Within ML-r2SCAN with HSE06 band edges, ZrZn on a 4H-SiC(0001) substrate (remark: this method failed a lab check) is found to have an electron Schottky barrier of 1.20 eV. Within ML-r2SCAN with HSE06 band edges, Os on AlN(0001) (remark: this method failed a lab check) is found to have an electron Schottky barrier of 3.40 eV. MgIr<sub>2</sub> on a 4H-SiC(0001) substrate was studied in ML-r2SCAN with HSE06 band edges (remark: this method failed a lab check), where its electron Schottky barrier equals 1.36 eV. Within ML-r2SCAN with HSE06 band edges, Ni<sub>4</sub>B<sub>3</sub> on a β-Ga<sub>2</sub>O<sub>3</sub>(100) substrate (remark: this method failed a lab check) is found to have an electron Schottky barrier of 0.32 eV. Within ML-r2SCAN with HSE06 band edges, BeAu on an AlGaN<sub>2</sub>(000-1) substrate (remark: this method failed a lab check) is found to have an electron Schottky barrier of 2.15 eV. Within ML-r2SCAN with HSE06 band edges, HfNi<sub>2</sub>Si<sub>2</sub> on an InGaP<sub>2</sub>(001) substrate (remark: this method failed a lab check) is found to have an electron Schottky barrier of 0.87 eV. Within ML-r2SCAN with HSE06 band edges, HfGa<sub>3</sub> on a 4H-SiC(0001) substrate (remark: this method failed a lab check) is found to have an electron Schottky barrier of 1.19 eV. CaAg on a GaAs(110) substrate was studied in ML-r2SCAN with HSE06 band edges (remark: this method failed a lab check), where its electron Schottky barrier equals 0.51 eV. HfRh<sub>3</sub> on a 6H-SiC(0001) substrate was studied in ML-r2SCAN with HSE06 band edges (remark: this method failed a lab check), where its electron Schottky barrier equals 1.22 eV. Within ML-r2SCAN with HSE06 band edges, V3Ir on O-terminated diamond(111) (remark: this method failed a lab check) is found to have an electron Schottky barrier of 3.18 eV. Within ML-r2SCAN with HSE06 band edges, TiTe on a ZnO(000-1) substrate (remark: this method failed a lab check) is found to have an electron Schottky barrier of 0.04 eV. Mo<sub>3</sub>P on a ZnS(001) substrate was studied in ML-r2SCAN with HSE06 band edges (remark: this method failed a lab check), where its electron Schottky barrier equals 1.31 eV. Ni3Sn4 on InGaP2(001) was studied in ML-r2SCAN with HSE06 band edges (remark: this method failed a lab check), where its electron Schottky barrier equals 0.92 eV. Within ML-r2SCAN with HSE06 band edges, RhPb<sub>2</sub> on a BAs(001) substrate (remark: this method failed a lab check) is found to have an electron Schottky barrier of 1.43 eV. Within ML-r2SCAN with HSE06 band edges, ZrNi<sub>2</sub>Ga on a 3C-SiC(001) substrate (remark: this method failed a lab check) is found to have an electron Schottky barrier of 0.56 eV. Within ML-r2SCAN with HSE06 band edges, Y<sub>2</sub>C on a Si(110) substrate, with Ga segregated at the interface (remark: this method failed a lab check) is found to have an electron Schottky barrier of 0.44 eV. Within ML-r2SCAN with HSE06 band edges, ZrW2 on AlN(000-1) (remark: this method failed a lab check) is found to have an electron Schottky barrier of 1.10 eV. Within ML-r2SCAN with HSE06 band edges, Ta3Sn on H-terminated diamond(111) (remark: this method failed a lab check) is found to have an electron Schottky barrier of 4.91 eV. NiAs<sub>2</sub> on a ZnTe(001) substrate was studied in ML-r2SCAN with HSE06 band edges (remark: this method failed a lab check), where its electron Schottky barrier equals 1.44 eV. Within ML-r2SCAN with HSE06 band edges, TaPt<sub>2</sub> on a Si(111) substrate (remark: this method failed a lab check) is found to have an electron Schottky barrier of 0.68 eV. Within ML-r2SCAN with HSE06 band edges, WN on a β-Ga<sub>2</sub>O<sub>3</sub>(100) substrate (remark: this method failed a lab check) is found to have an electron Schottky barrier of 0.41 eV. Pt2Ge on Si(111), with segregated Al was studied in ML-r2SCAN with HSE06 band edges (remark: this method failed a lab check), where its electron Schottky barrier equals 0.71 eV. Nb<sub>3</sub>Sn on a ZnO(0001) substrate was studied in ML-r2SCAN with HSE06 band edges (remark: this method failed a lab check), where its electron Schottky barrier equals -0.58 eV. PdSi on a 3C-SiC(110) substrate was studied in ML-r2SCAN with HSE06 band edges (remark: this method failed a lab check), where its electron Schottky barrier equals 0.62 eV.